ML-r²SCAN+rVV10 shifted to the HSE06 gap predicts that tetragonal Rb₂ZrI₄Cl₂ (space group I4/mmm) has an efficiency of an ideal solar cell 0.5 μm thick by direct absorption of 4 %.

ML-r²SCAN+rVV10 shifted to the HSE06 gap gives triclinic C₆H₁₂N₄OS (space group P1̄) an efficiency of an ideal solar cell 0.5 μm thick by direct absorption of 0 %.

ML-r²SCAN+U shifted to the HSE06 gap predicts that Fr2RbCoF6 (space group Immm) has an efficiency of an ideal solar cell 0.5 μm thick by direct absorption of 0 %.

ML-r²SCAN+rVV10 shifted to the HSE06 gap predicts that Fr4HgP2S8 (space group P-1) has an efficiency of an ideal solar cell 0.5 μm thick by direct absorption of 1 %.

ML-r²SCAN shifted to the HSE06 gap gives Rb3Sr3H24Rh5 (space group Pbcm) an efficiency of an ideal solar cell 0.5 μm thick by direct absorption of 1 %.

ML-r²SCAN shifted to the HSE06 gap gives Ta2SnAu2O10 (space group P1) an efficiency of an ideal solar cell 0.5 μm thick by direct absorption of 3 %.

ML-r²SCAN shifted to the HSE06 gap predicts that rhombohedral Na₃Ag₃Mo₂O₆F₆ (space group R3̄) has an efficiency of an ideal solar cell 0.5 μm thick by direct absorption of 1 %.

ML-r²SCAN+rVV10 shifted to the HSE06 gap predicts that orthorhombic Rb₂AsF₅ (space group Cmcm) has an efficiency of an ideal solar cell 0.5 μm thick by direct absorption of 0 %.

ML-r²SCAN+U shifted to the HSE06 gap gives monoclinic NaPb₂MoF₈ (space group P2/m) an efficiency of an ideal solar cell 0.5 μm thick by direct absorption of 0 %.

ML-r²SCAN shifted to the HSE06 gap + spin-orbit coupling predicts that monoclinic ordered K₀.₅Na₀.₅SiBiO₄ (space group P2₁/m) has an efficiency of an ideal solar cell 0.5 μm thick by direct absorption of 0 %.

ML-r²SCAN+U shifted to the HSE06 gap predicts that rhombohedral CsBe₂VF₈ (space group R3̄) has an efficiency of an ideal solar cell 0.5 μm thick by direct absorption of 0 %.

ML-r²SCAN+rVV10 shifted to the HSE06 gap predicts that monoclinic Tl₂Sc₄O₇ (space group C2/m) has an efficiency of an ideal solar cell 0.5 μm thick by direct absorption of 1 %.